Estimated by a model fitted to DFT

| Crystal | Space group | System | Functional | Result |
|---|---|---|---|---|
| 2H-tungsten diselenide | - | Cu-Al pair (Cu$_{i}$–Al$_{W}$) | ML-HSE06 | binding energy (positive if they attract) (Fermi level at the valence band's top) 0.49 eV |
| monoclinic zirconia | - | In-Cl pair (In$_{Zr}$–Cl$_{O}$) | ML-predicted HSE06 | binding energy (positive if they attract) (Cl_O(+1) + In_Zr(-1) → Cl_O–In_Zr(0)) 0.88 eV |
| diamond cubic silicon | - | Cu-Te pair (Cu$_{i}$–Te$_{Si}$) | ML-predicted HSE06 | binding energy (positive if they attract) (Fermi level at the valence band's top) -0.7 eV |
| diamond (carbon) | - | Cu-Cr pair (Cu$_{i}$–Cr$_{i}$) | surrogate HSE06 | binding energy (positive if they attract) (Fermi level at the conduction band's bottom) 2.16 eV |
| alpha-quartz silica | - | Be-As pair (Be$_{Si}$–As$_{Si}$) | ML-HSE06 | binding energy (positive if they attract) (As_Si(+1) + Be_Si(-1) → As_Si–Be_Si(0)) 1.55 eV |
| wurtzite zinc oxide | P6$_{3}$mc, #186 | Zr-F pair (Zr$_{Zn}$–F$_{O}$) | ML-estimated HSE06 | binding energy (positive if they attract) (Fermi level at the valence band's top) -1.17 eV |
| α-alumina | - | H-Fe pair (H$_{i}$–Fe$_{i}$) | ML-predicted HSE06 | binding energy (positive if they attract) (Fermi level at the conduction band's bottom) 0.49 eV |
| monoclinic HfO2 | P21/c | Lu on Hf's site next to Sn on Hf's site | ML-HSE06 | binding energy (positive if they attract) (Lu_Hf(0) + Sn_Hf(0) → Lu_Hf–Sn_Hf(0)) 0.15 eV |
| 2H-molybdenum disulfide | - | F-Cl pair (F$_{i}$–Cl$_{i}$) | ML-HSE06 | binding energy (positive if they attract) (Cl_i(0) + F_i(-1) → Cl_i–F_i(-1)) 0.44 eV |
| IGZO (InGaZnO$_{4}$) | P2/m, #10 | Mg-F pair (Mg$_{In}$–F$_{O}$), alloy with ordered site occupancy | ML-estimated HSE06 | binding energy (positive if they attract) (between neutral defects) 3.12 eV |
| beta-gallium oxide | - | Fe-Zr pair (Fe$_{i}$–Zr$_{Ga}$) | surrogate HSE06 | binding energy (positive if they attract) (Zr_Ga(+1) + Fe_i(+1) → Zr_Ga–Fe_i(+2)) -0.47 eV |
| wurtzite GaN | P63mc | Sb on Ga's site next to Ti on Ga's site | ML-HSE06 | binding energy (positive if they attract) (Sb_Ga(+2) + Ti_Ga(+1) → Sb_Ga–Ti_Ga(+3)) -0.84 eV |
| α-quartz germanium dioxide | - | H-Ga pair (H$_{i}$–Ga$_{Ge}$) | estimated HSE06 | binding energy (positive if they attract) (Ga_Ge(0) + H_i(+1) → Ga_Ge–H_i(+1)) 0.52 eV |
| 2H-aluminum nitride | - | Sr-Ge pair (Sr$_{Al}$–Ge$_{Al}$) | surrogate HSE06 | binding energy (positive if they attract) (Fermi level at the conduction band's bottom) -0.07 eV |
| BN | F-43m | Be on B's site next to interstitial Fe | ML-estimated HSE06 | binding energy (positive if they attract) (Fermi level at mid-gap) 1.23 eV |
| bromellite (beryllium oxide) | - | P-Ca pair (P$_{Be}$–Ca$_{Be}$) | ML-predicted HSE06 | binding energy (positive if they attract) (Ca_Be(0) + P_Be(-1) → Ca_Be–P_Be(-1)) 0.64 eV |